Calculated results with some random noise added

P interstitial migration in β-gallium(III) oxide (q = +5) was studied in approximate DFT-HSE06 (remark: In r2SCAN a form with the displaced host atom further from the guest, or the host further rearranged, lies up to 0.2 eV below the lowest compact form), where its migration barrier (along [0 1 0]) equals 2.38 eV.
Within approximate DFT-HSE06, Be on C's site next to S on C's site in C in Fd-3m is found to have a binding energy (positive if they attract) (Be_C(-2) + S_C(+2) → Be_C–S_C(0)) of 6.03 eV.